# Approximate values from a learned model for possibly hypothetical materials

Q: What does ML-r²SCAN+rVV10 give for the (100) surface of BiNbO3 in P21/c?
A: The specific surface energy is 0.79 J m-2.

Q: What does ML-r²SCAN give for a NaMgP(100) slab in Pbca, #61?
A: The specific surface energy is 0.57 J m-2.

Task: estimate the ML-r²SCAN+rVV10 with HSE06 band edges result for the tetragonal thorium oxytelluride (001)/cubic carbon (111) interface, lattice match 3.
Answer: E_v(ThOTe) - E_v(C) 0.87 eV

Task: estimate the ML-r²SCAN result for a SrAg6B2Os2(310) slab in P42/n, #86.
Answer: E_vac − E_F 3.97 eV

Q: What does ML-r²SCAN give for the Cu2As/aluminum phosphide (001) contact?
A: The interfacial energy γ is 0.60 J m-2.

Q: What does ML-r²SCAN give for amorphous La61Al22Se17 oxide (remark: a learned potential made the glass)?
A: The formation energy per atom (ΔE_f) is -3.19 eV/atom.

Q: What does ML-r²SCAN+rVV10 give for Ag2Cr2SbS6 in C2/m, #12?
A: The electron band mass is 2.07 m_e.

Q: What does ML-r²SCAN give for Ba2Ga5Bi5 in P3m1, #156?
A: The heat of formation is -0.36 eV/atom.

Task: estimate the ML-r²SCAN with HSE06 band edges result for the Ti3Sb/β-Ga2O3 (001) contact (remark: this method failed a lab check).
Answer: Schottky barrier to the conduction band -0.15 eV

Q: What does ML-r²SCAN+rVV10 give for amorphous Si47Co25In15Ga13 oxide (remark: a learned potential made the glass)?
A: The volumetric mass density is 3.82 g/cm³.

Task: estimate the ML-r²SCAN and r²SCAN+rVV10 result for Y2MgSe4 in Pnma.
Answer: clamped-ion dielectric permittivity ε(∞) 5.59

Task: estimate the ML model of a dielectric-dependent hybrid+SOC result for the LaAl0.5Ga0.5O3/CaSn0.75Ge0.25O3 heterojunction on a (001) PrScO3 substrate (remark: this method failed a lab check).
Answer: E_v(LaAl0.5Ga0.5O3) - E_v(CaSn0.75Ge0.25O3) 0.61 eV